Estimated by a model fitted to DFT

Crystal	Symmetry	Case	Method	Remark	Result
wurtzite GaN	P63mc	B on Ga's site next to Cu on Ga's site	surrogate HSE06 hybrid DFT	shallow levels aren't counted	(+/0) defect level above the top of the valence band 0.12 eV
bixbyite indium oxide	Ia-3	pair made of a Fe atom occupying an In lattice site and interstitial Ni	ML-estimated HSE06 hybrid DFT	shallow levels aren't counted	(+/0) defect level above the top of the valence band 2.41 eV
zinc-blende AlAs	F-43m	N on As's site next to Te on As's site	surrogate HSE06 hybrid DFT	shallow levels aren't counted	(+/-) defect level above the top of the valence band 2.09 eV
2H-molybdenum disulfide	P6₃/mmc	pair made of a Mo-site vacancy and interstitial vanadium	estimated HSE06 hybrid DFT	shallow levels aren't counted	(+/0) defect level above the top of the valence band 0.06 eV
monoclinic HfO2	P21/c	Be on Hf's site next to N on O's site	surrogate HSE06 hybrid DFT	shallow levels aren't counted	(3+/2+) defect level above the top of the valence band 1.48 eV
wurtzite zinc oxide	P6₃mc	pair made of an Ag atom occupying a Zn lattice site and a Cu atom occupying a Zn lattice site	ML-HSE06 hybrid DFT	shallow levels aren't counted	(+/0) defect level above the top of the valence band 0.27 eV
zinc-blende gallium arsenide	-	pair made of a Ga-on-As antisite defect and interstitial F	ML-HSE06 hybrid DFT	shallow levels aren't counted	acceptor ionization energy (0/-) 0.39 eV
alpha-quartz silica	P3₂21	pair made of a S atom occupying an O lattice site and a Sc atom occupying a Si lattice site	ML-HSE06 hybrid DFT	shallow levels aren't counted	(2+/+) defect level above the top of the valence band 1.4 eV
zinc-blende ZnS	-	pair made of a N atom occupying a S lattice site and a Nb atom occupying a Zn lattice site	ML-HSE06 hybrid DFT	shallow levels aren't counted	acceptor ionization energy (0/-) 3.13 eV
carbon	Fd-3m	pair made of Se on a lattice site and Te on a lattice site	ML-estimated HSE06 hybrid DFT	shallow levels aren't counted	acceptor ionization energy (0/-) 4.93 eV
disilicon dinitride oxide	Cmc2₁	pair made of a N-on-Si antisite defect and a Ti atom occupying a Si lattice site	ML-estimated HSE06 hybrid DFT	shallow levels aren't counted	(2-/3-) defect level above the top of the valence band 4.92 eV
cubic BAs	F-43m	vacancy of B next to interstitial Cl	estimated HSE06 hybrid DFT	shallow levels aren't counted	acceptor ionization energy (0/-) 0.84 eV